Surrogate-model predictions

ordered Hf$_{0.5}$Zr$_{0.5}$O$_{2}$ (space group Pc), defect pair of a manganese substitutional on zirconium and interstitial hydrogen (Mn$_{\mathrm{Zr}}$–H$_{\mathrm{i}}$), chemically ordered alloy | estimated DFT-HSE06 (remark: shallow levels aren't counted) | transition level below conduction band (+2/+1): 4.65 eV
4H-silicon carbide, defect pair of an iodine substitutional on carbon and a nitrogen substitutional on carbon (I$_{\mathrm{C}}$–N$_{\mathrm{C}}$) | ML-estimated DFT-HSE06 (remark: shallow levels aren't counted) | transition level below conduction band (+2/0): 0.79 eV
hexagonal lanthana (space group P$\bar{3}$m1), defect pair of a tellurium substitutional on oxygen and interstitial hydrogen (Te$_{\mathrm{O}}$–H$_{\mathrm{i}}$) | ML-estimated DFT-HSE06 (remark: shallow levels aren't counted) | transition level below conduction band (+1/-1): 1.91 eV
argutite (germania), defect pair of an iron substitutional on germanium and a magnesium substitutional on germanium (Fe$_{\mathrm{Ge}}$–Mg$_{\mathrm{Ge}}$) | surrogate DFT-HSE06 (remark: shallow levels aren't counted) | transition level below conduction band (-2/-3): 1.19 eV